Surrogate-model predictions

At the ML-HSE06 hybrid DFT level, interstitial nitrogen (N_{i}) diffusion in tetragonal SrTiO3 in I4/mcm (triply negative) shows a migration barrier of 1.59 eV.
According to ML-predicted r2SCAN meta-GGA, interstitial scandium (Sc_{i}) diffusion in orthorhombic YF3 in Pnma (triply positive) has a migration barrier of 2 eV.